## fcc Cu, dilute-limit Al incorporation
ML-r²SCAN results
heat of solution ΔH<sub>sol</sub> from the pure element: -0.76 eV

## Rh (space group Fm-3m, cubic), dilute-limit Y incorporation
ML-r²SCAN results
heat of solution ΔH<sub>sol</sub> from the pure element: -1.12 eV